Task: estimate the ML-r²SCAN+rVV10 result for Gd$_4$CoCl$_5$ (P$\bar{1}$, No. 2).
Answer: maximum sphere-projected spin moment 7.09 μ_B

Q: What does ML-r²SCAN+rVV10 give for Rb$_3$NdU$_2$Te$_6$ (C2/m, No. 12) (remark: 4f moments left out)?
A: The maximum sphere-projected spin moment is 2.79 μ_B.

Task: estimate the ML-r2SCAN result for Mn2RhGa (F-43m).
Answer: maximum sphere-projected spin moment 3.78 μ_B

Q: What does ML-r2SCAN give for MoB$_2$O$_6$ (Ibam, No. 72)?
A: The maximum sphere-projected spin moment is 0.64 μ_B.